Surrogate-model predictions

surrogate HSE06 predicts that the Ti_Be substitutional defect immediately neighbouring Ge at a site normally held by Be in wurtzite BeO (space group P63mc) (remark: shallow levels aren't counted) has a +2/+1 level, VBM-referenced of 4.55 eV.
estimated HSE06 predicts that the Co_i defect next to Nb occupying one Ga site in wurtzite GaN (remark: shallow levels aren't counted) has a transition level for +3/+2 relative to the VBM of 1.41 eV.
ML-predicted HSE06 gives Mg substituting for In paired with S on the O site in c-In2O3 (remark: shallow levels aren't counted) an energy of the +1/-1 transition above the valence band top of 2.14 eV.
estimated HSE06 gives interstitial Co next to interstitial Cu in HfZrO4 (space group Pc) (an ordered alloy) (remark: shallow levels aren't counted) a E(+2/+1) − E_VBM of 4.06 eV.
estimated HSE06 gives the nearest-neighbour pair of an interstitial Mn atom and O substituting for F in fluorite CaF2 (remark: shallow levels aren't counted) a transition level above valence band (+2/+1) of 3.59 eV.
estimated HSE06 predicts that the P-on-Ge substitution as a nearest neighbour of the Li-on-Si substitution in SiGe, ordered as zinc blende (the real alloy is random) (remark: shallow levels aren't counted) has a transition level above valence band (-1/-2) of 0.59 eV.
ML-estimated HSE06 gives the Mn_Si-Si_Hf pair in hafnon (HfSiO4) (remark: shallow levels aren't counted) a thermodynamic 0/-1 level above the valence band of 2.98 eV.
ML-predicted HSE06 gives Sr on Al's site next to interstitial Cu in α-Al2O3 (remark: shallow levels aren't counted) a position of the +2/+1 level above the VBM of 1.16 eV.
surrogate HSE06 gives As on Ga's site next to interstitial O in InGaZnO4 (space group P2/m) (an ordered alloy) (remark: shallow levels aren't counted) a +2/0 level, VBM-referenced of 1.79 eV.
ML-HSE06 predicts that the first-neighbour pair formed by substitutional N on the O site and substitutional W on the Zr site in monoclinic ZrO2 (space group P21/c) (remark: shallow levels aren't counted) has a transition level for +1/0 relative to the VBM of 3.46 eV.
ML-estimated HSE06 gives F on Te's site next to P on Te's site in ZnTe (space group F-43m) (remark: shallow levels aren't counted) a 0/-2 thermodynamic level (from VBM) of 1.81 eV.
ML-predicted HSE06 gives As replacing a S atom paired with P replacing a S atom in bulk 2H-MoS2 (remark: shallow levels aren't counted) a (-1/-2) level measured from the valence band maximum of 0.76 eV.
estimated HSE06 predicts that the P_Ga-Si_Ga pair in beta-Ga2O3 (remark: shallow levels aren't counted) has a +3/+1 ionization level above the VBM of 3.35 eV.
estimated HSE06 gives the 1NN complex of one F atom in an interstitial position with a single Mg atom replacing Sn in rutile SnO2 (space group P42/mnm) (remark: shallow levels aren't counted) a position of the -1/-2 level above the VBM of 1.6 eV.
ML-predicted HSE06 predicts that Sc on Hf's site next to Si on Hf's site in monoclinic HfO2 (remark: shallow levels aren't counted) has a +2/+1 level, VBM-referenced of 0.26 eV.
estimated HSE06 predicts that the 1NN complex of one K atom in place of a host B atom with the Mg-on-B substitution in zinc-blende BN (remark: shallow levels aren't counted) has a thermodynamic -1/-2 level above the valence band of 2.95 eV.
ML-predicted HSE06 predicts that B on the Al sublattice immediately neighbouring an interstitial C atom in wurtzite AlN (remark: shallow levels aren't counted) has an energy of the +2/+1 transition above the valence band top of 2.15 eV.
ML-HSE06 predicts that a complex of an In_Al substitution and Sn in place of one La atom in rhombohedral LaAlO3 (remark: shallow levels aren't counted) has a +1/-1 level relative to the VBM of 3.86 eV.
estimated HSE06 predicts that the 1NN complex of one Sn atom in place of a host Sc atom with the O monovacancy in cubic Sc2O3 (space group Ia-3) (remark: shallow levels aren't counted) has a +3/+1 ionization level above the VBM of 2.93 eV.
ML-HSE06 gives Ge on Ga's site next to Zr on Ga's site in zinc-blende GaP (space group F-43m) (remark: shallow levels aren't counted) a transition level above valence band (+2/+1) of 1.49 eV.
ML-predicted HSE06 predicts that the C_Mg-N_O pair in rock-salt MgO (remark: shallow levels aren't counted) has a thermodynamic charge transition level (+1/-1) from the valence band of 4.73 eV.
estimated HSE06 gives tin on the silicon site beside iron replacing a silicon atom in β-Si3N4 (remark: shallow levels aren't counted) a ε(-2/-4) − E_V of 5.01 eV.
ML-HSE06 gives a single Fe interstitial directly beside a single O vacancy in α-quartz SiO2 (remark: shallow levels aren't counted) a ε(+3/+2) − E_V of 0.79 eV.
ML-estimated HSE06 gives C replacing an O atom paired with Li substituting for Zn in wurtzite ZnO (remark: shallow levels aren't counted) a ε(+5/+4) − E_V of 0.45 eV.